Properties predicted by machine learning (not calculations).

- triclinic KNaTiF6 in P1, #1: ML-r²SCAN (remark: without LO-TO splitting) highest-frequency Γ mode without LO–TO splitting 640 cm^-1